Machine-learning estimates, not calculations

[ML-predicted HSE06] monoclinic HfO2 (P21/c), Nb on Hf's site next to interstitial C (remark: shallow levels aren't counted): ε(+5/+3) above the valence band maximum = 2.54 eV
[ML-predicted HSE06] wurtzite GaN, substitutional niobium on the gallium sublattice beside a nitrogen atom occupying a gallium site (remark: shallow levels aren't counted): transition level above valence band (+2/+1) = 1.73 eV
[ML-predicted HSE06] 4H-SiC, As_Si-Fe_i complex (remark: shallow levels aren't counted): position of the +2/+1 level above the VBM = 1.52 eV
[estimated HSE06] monoclinic ZrO2, nearest-neighbor pair of O substituting for Zr and Mg substituting for Zr: energy gain upon Mg_Zr(-2) + O_Zr(+1) → Mg_Zr–O_Zr(-1) = 1.01 eV
[ML-estimated HSE06] θ-Al2O3, La_Al-O_i pair: binding energy (positive if they attract) (La_Al(0) + O_i(+1) → La_Al–O_i(+1)) = 0.71 eV
[estimated HSE06] silicon, interstitial H next to interstitial Mn: energy gain upon H_i(-1) + Mn_i(+1) → H_i–Mn_i(0) = 1.9 eV